Output of a DFT surrogate for possibly hypothetical materials:

LaBiCo2Se5 [P21/m]; ML-r2SCAN+U+rVV10; predicted band gap 0.8 eV
V2Pt2K2OS7 [No. 31]; ML-r2SCAN+rVV10; predicted band gap 1.3 eV
SnRh4TaTiGe [No. 123]; ML-r²SCAN; predicted band gap 0.0 eV
CsLiUBr6 [P-31c]; ML-r2SCAN+U; predicted band gap 1.8 eV
Sr4Te3S [No. 221]; ML-r2SCAN+rVV10; predicted band gap 2.1 eV
NbCoPd2 intermetallic [No. 216]; ML-r²SCAN; predicted band gap 0.0 eV
Ga2PuF7 (gallium plutonium fluoride) [No. 15]; ML-r2SCAN+U; predicted band gap 1.7 eV
Hf5Ru4Ir [Cmm2]; ML-r²SCAN; predicted band gap 0.0 eV
SrWS4 [P2/c]; ML-r²SCAN; predicted band gap 1.5 eV
Nd4N2Cl3 [No. 164]; ML-r²SCAN (remark: 4f levels left out); predicted band gap 0.0 eV
Tl2MgV2O4F6·2H2O [P21/c]; ML-r2SCAN+U; predicted band gap 3.0 eV
CsRb4TlHg3Se7 [Fmm2]; ML-r2SCAN+rVV10; predicted band gap 1.4 eV
half-Heusler BeLiAs; ML-r²SCAN; predicted band gap 1.4 eV
SrAg2MgF6 (strontium silver magnesium fluoride) [No. 14]; ML-r²SCAN; predicted band gap 2.7 eV
C14H13Br2NO3 [P-1]; ML-r2SCAN+rVV10; predicted band gap 2.8 eV
Ba2In intermetallic [No. 139]; ML-r²SCAN; predicted band gap 0.0 eV